amorphous Si0.48Y0.4Zr0.12O1.567N0.155 / ML-DFT (r2SCAN) (remark: a learned potential made the glass) / static dielectric constant 12
amorphous Y41N59 (at.%, 2.305 g/cm3) / ML-DFT (r2SCAN) (remark: a learned potential made the glass) / static dielectric constant 19
amorphous (Ta2O5)0.496(Al2O3)0.274(BaO)0.23 / ML-DFT (r2SCAN) (remark: a learned potential made the glass) / static dielectric constant 14
amorphous (ZnO)0.746(GeO2)0.114(WO3)0.104(In2O3)0.036 / ML-DFT (r2SCAN) (remark: a learned potential made the glass) / static dielectric constant 13
amorphous (ZnO)0.656(HfO2)0.302(Al2O3)0.042 / ML-DFT (r2SCAN) (remark: a learned potential made the glass) / static dielectric constant 15
amorphous (SiO2)0.693(Al2O3)0.209(B2O3)0.098 / ML-DFT (r2SCAN) (remark: a learned potential made the glass) / static dielectric constant 4.7
amorphous Hf58La42 oxynitride with 50% N / ML-DFT (r2SCAN) (remark: a learned potential made the glass) / static dielectric constant 25
amorphous (SiO2)0.656(ZrO2)0.19(Al2O3)0.058(GeO2)0.095 / ML-DFT (r2SCAN) (remark: a learned potential made the glass) / static dielectric constant 6.0
amorphous Ge20As42Se38 (at.%) / ML-DFT (r2SCAN) (remark: a learned potential made the glass) / static dielectric constant 12
amorphous (Nb2O5)0.73(La2O3)0.27 / ML-DFT (r2SCAN) (remark: a learned potential made the glass) / static dielectric constant 23
amorphous (SnO2)0.527(SiO2)0.275(Ga2O3)0.114(Al2O3)0.084 / ML-DFT (r2SCAN) (remark: a learned potential made the glass) / static dielectric constant 10
amorphous (Al2O3)0.486(Sc2O3)0.189(Ta2O5)0.126(SiO2)0.198 / ML-DFT (r2SCAN) (remark: a learned potential made the glass) / static dielectric constant 11
amorphous In22Ge16P14Se48 (at.%) / ML-DFT (r2SCAN) (remark: a learned potential made the glass) / static dielectric constant 19
amorphous Ta82Hf11B7 oxide / ML-DFT (r2SCAN) (remark: a learned potential made the glass) / static dielectric constant 18
amorphous Ge23Si8Te55S14 (at.%) / ML-DFT (r2SCAN) (remark: a learned potential made the glass) / static dielectric constant 18
amorphous B57N18H20Si5 at 2.801 g/cm³ / ML-DFT (r2SCAN) (remark: a learned potential made the glass) / static dielectric constant 12
amorphous P56Te44 (at.%) / ML-DFT (r2SCAN) (remark: a learned potential made the glass) / static dielectric constant 24
amorphous (TiO2)0.774(Nb2O5)0.075(BaO)0.151 / ML-DFT (r2SCAN) (remark: a learned potential made the glass) / static dielectric constant 27
amorphous (ZrO2)0.348(SrO)0.303(Al2O3)0.124(SiO2)0.225 / ML-DFT (r2SCAN) (remark: a learned potential made the glass) / static dielectric constant 12
amorphous Al31Lu27W24Mn18 oxide / ML-DFT (r2SCAN) (remark: a learned potential made the glass) / static dielectric constant 11
amorphous Ti32Ge23Sb27Se18 (at.%) / ML-DFT (r2SCAN) (remark: a learned potential made the glass) / static dielectric constant 24
amorphous Ge32Te49Se19 (at.%) / ML-DFT (r2SCAN) (remark: a learned potential made the glass) / static dielectric constant 20
amorphous (GeO2)0.75(ZrO2)0.25 / ML-DFT (r2SCAN) (remark: a learned potential made the glass) / static dielectric constant 9
amorphous Mg82Na18 oxide / ML-DFT (r2SCAN) (remark: a learned potential made the glass) / static dielectric constant 9